Estimated by a model fitted to DFT

[ML-predicted HSE06 hybrid DFT] diamond-cubic germanium, Bi–Ti complex (BiGe–TiGe): binding energy (positive if they attract) (Fermi level at the conduction band's bottom) = 0.14 eV